Machine-learning estimates, not calculations

ML-predicted r2SCAN+rVV10 predicts that a monoclinic Ta2Te3(20-1)/cubic Ir(111) stack has an interfacial work of separation of 1.32 J m⁻².